Surrogate-model predictions

α-NdB3O6(10-1) deposited on orthorhombic LaAsTe(001) by estimated r2SCAN+rVV10 -> work per unit area to separate the interface into two free surfaces 0.7 J/m2
R-3 La4Ti3O12(01-12) on I-4 InPS4(100) by estimated r2SCAN+rVV10 -> work per unit area to separate the interface into two free surfaces 0.4 J/m2
Fm-3m Ag(110) on I4/m Nb5Se4(100) by estimated r2SCAN+rVV10 -> work per unit area to separate the interface into two free surfaces 0.8 J/m2
hexagonal NbAu2(10-10) deposited on tetragonal Ni2B(211) by estimated r2SCAN+rVV10 -> work per unit area to separate the interface into two free surfaces 4.5 J/m2
Pm-3m PrMg(111) on Fm-3m VN(100) by estimated r2SCAN+rVV10 -> work per unit area to separate the interface into two free surfaces 2 J/m2
P42/n Hf3Ge(100) on I-4 Cu2ZnSnS4(100) by estimated r2SCAN+rVV10 (remark: this method failed a lab check: work of separation) -> work per unit area to separate the interface into two free surfaces 3.4 J/m2
cubic Ca(110) deposited on hcp Os(10-10) by estimated r2SCAN+rVV10 -> work per unit area to separate the interface into two free surfaces 2.9 J/m2
fcc Pd(100) deposited on cubic ZnSe(110) by estimated r2SCAN+rVV10 (remark: this method failed a lab check: work of separation) -> work per unit area to separate the interface into two free surfaces 1.9 J/m2
hexagonal Mg(0001) deposited on orthorhombic LaInO3(100) by estimated r2SCAN+rVV10 (remark: this method failed a lab check: work of separation) -> work per unit area to separate the interface into two free surfaces 1.7 J/m2
Cmcm CaAg(111) on P63/mmc Co(10-10) by estimated r2SCAN+rVV10 -> work per unit area to separate the interface into two free surfaces 2.5 J/m2
P42/mnm RuO2(100) on I-42d CuAlS2(110) by estimated r2SCAN+rVV10 (remark: this method failed a lab check: work of separation) -> work per unit area to separate the interface into two free surfaces 1.1 J/m2
orthorhombic FeAl3Si2(001) deposited on orthorhombic Sr3P4(100) by estimated r2SCAN+rVV10 (remark: this method failed a lab check: work of separation) -> work per unit area to separate the interface into two free surfaces 1.8 J/m2